| Compound | Space group | Case | Functional | Remark | Result |
|---|---|---|---|---|---|
| RbGeON | Pca21, #29 | (010) facet | ML-r²SCAN | - | surface energy 0.30 J/m^2 |
| body-centered cubic Rh | - | antimony dissolved at low concentration | ML-r²SCAN | - | dissolution energy from the elemental solute -0.55 eV |
| Cu6Sn5(110) [C2/c] on a BaAgSb(10-10) [P63/mmc] substrate | - | - | ML-r2SCAN+rVV10 with HSE06 band edges | this method failed a lab check | n-SBH 0.56 eV |
| SrTe(100) [Fm-3m]/MoTe2(0001) [P63/mmc] interface, lattice match 2 | - | - | ML-r2SCAN+rVV10 with HSE06 band edges | - | valence band offset ΔE_v (positive if lower in the substrate) 0.34 eV |
| Ir5Cu8Mg12Hf10Y15 | P4/mmm, #123 | - | ML-r²SCAN | - | ω_p 2.03 eV |
| Pd3Cu3Fr2O10 | Pbca, #61 | - | ML-r²SCAN | - | m_h* 6.9 m0 |
| amorphous Sc2O3-doped SiO2 (13 mol% Sc2O3) | - | - | ML-r2SCAN+rVV10 | a learned potential made the glass | formation energy per atom -3.11 eV per atom |
| NbLaLi4TeO4 | P-1, #2 | - | ML-r²SCAN | - | r2SCAN-BTE orientationally averaged lattice thermal conductivity at room temperature in the isotopically pure limit 3.3 W/mK |